Predictions of a model fitted to DFT for known or invented materials.

Compound & Space group & Functional & Bulk modulus [GPa] \\
\hline
ScMo4Ga8 & No. 139 & ML-DFT (r2SCAN) & 151 \\